Compound	Symmetry	Case	Theory	Remark	Result
Sn2GeSi	P4/nmm	Sn and Ge on each other's sites, charge: 0	ML-r²SCAN	-	formation energy of a pair of neighbouring anti-site defects -0.05 eV
Ti5Si4(001)/Ge(100) stack	-	-	ML-r2SCAN+rVV10 with HSE06 band edges	this method failed a lab check	electron injection barrier 0.64 eV